We used a machine-learned model to estimate what the named method would give for every value below; these are not calculations or measurements. Some random noise has been added.

In this work, the binding energy Eb for neutral defects (energy released on pairing) for a Li–Pt defect pair (Liᵢ–Pt(Si)) in diamond cubic silicon (Fd3̄m) at the ML-predicted HSE06 hybrid DFT level is about 1.49 eV.
For the association energy (positive if bound) for neutral pair from neutral constituents of interstitial Pt neighboring interstitial Mn in zinc blende Si0.5Ge0.5 (an ordered alloy), ML-predicted HSE06 hybrid DFT yields about 1.2 eV.
Turning to a single Ga2B2V defect in diamond cubic silicon (Fd-3m), the ML-predicted HSE06 hybrid DFT total binding energy (fully separated minus clustered, neutral charge states throughout) amounts to about 4.0 eV.
The short answer is that the ML-predicted HSE06 hybrid DFT binding energy (positive if they attract) (between neutral defects) for the As-Fe pair ($\mathrm{As_{Si}}$–$\mathrm{Fe_{Si}}$) in silicon-I is about 1.68 eV.
Going by ML-predicted HSE06 hybrid DFT, the E_bind for neutral defects (energy released on pairing) for a complex of indium on the silicon site and zinc at an interstitial site in zincblende SiGe (ordered alloy) should be about 1.49 eV.
The ML-predicted HSE06 hybrid DFT prediction for the stepwise interstitial binding energy of one S atom in an interstitial position added to a monovacancy with four Si substituted in its first shell in germanium (Ge) (remark: all defects neutral) is 3.3 eV.
For reference, the ML-predicted HSE06 hybrid DFT E_bind (> 0 is attractive) for neutral defects for the Ga–Ta complex (Ga_Ge–Taᵢ) in zinc-blende SiGe (an ordered alloy) is 1.1 eV.
